{"formula": "Ga0.375In0.625As/Ga0.625In0.375P heterojunction on InP(001)", "xc": "ML-HSE06 + spin-orbit coupling", "estimated energy gap of In0.625Ga0.375As [eV]": 0.528}